Estimates, from a fitted model

For each compound: ML-estimated heat of formation [eV/at.]; ML-estimated volume per atom [Å^3]; ML-estimated melting point [kelvin]; ML-estimated bulk modulus K [GPa]
C3O: -0.16, 11.7, 921, 27.3
Co3F14Na5: -2.56, 12.5, 909, 37.2
FeAg2GeSe4: -0.29, 24, 960, 52
HoBrO: -3.29, 19.9, 1703, 46.6
Mg2Rh (P6_222): -0.39, 17.2, 1221, 79
TbS2 (Fm-3m): -1.98, 20, 1888, 89
La5Bi3: -0.97, 34, 1983, 54
Nb0.9Ta0.1C0.996: -0.73, 11.0, 3662, 306
Y0.08Gd0.92CoO2.968: -2.62, 10.6, 2036, 189
YGa4Ni: -0.56, 17.0, 1156, 93
NaCdCl3: -1.65, 24, 697, 24.0
NaI18C4N10: 0.28, 31, 404, 10.3
N0.9As0.1: 0.76, 16.2, 256, 8.2
Eu8Al3: -0.28, 35, 1017, 20.9
Sr0.05Mn2.95N1.95: -0.43, 10.6, 1627, 136
AgGa5Se8: -0.68, 25, 1246, 43.0
Li9TlTe5: -1.05, 24, 1148, 25.8
I3CdRb: -1.13, 40, 664, 14.9
ScFe (Fm-3m): -0.16, 16.3, 1491, 100
V5Fe (Cmmm): -0.09, 13.2, 1777, 176
La3Ti2P3S16: -1.32, 23, 1282, 41.1
YHS: -1.73, 15.5, 1812, 92
Zr3P2: -1.38, 18.3, 2349, 142
NiH2: 0.01, 5.8, 902, 144
Ta3Pd: -0.19, 17.2, 2263, 231
Cl2O5: -0.03, 15.9, 240, 10.7
CeSi6 (Cmcm): -0.25, 18.6, 1342, 98
NdTeBr: -1.89, 33, 1430, 36.0
EuNi3 (R-3m): -0.24, 15.0, 1462, 110
AgPrBr4: -1.68, 29, 804, 28.8
TlHF2 (R-3m): -1.70, 15.8, 455, 20.8
Dy11.2IrCd1.8: -0.28, 29, 1378, 53